Rough figures, taken from calculations and perturbed at random

| formula | symmetry | system | method | result |
|---|---|---|---|---|
| monoclinic HfO2 | P21/c | Sn substituting for Hf complexed with Nb substituting for Hf | approximate HSE06 | donor level (+/0) above Ev 3.56 eV |
| diamond cubic Si | Fd-3m | Ge on Si's site next to a vacancy of Si | approximate HSE06 | Eb (> 0 is attractive) for EF at the VBM 0.53 eV |
| wurtzite GaN | P63mc | Sn on Ga's site next to Sn on Ga's site | approximate HSE06 | Eb (> 0 is attractive) for EF at the VBM -0.52 eV |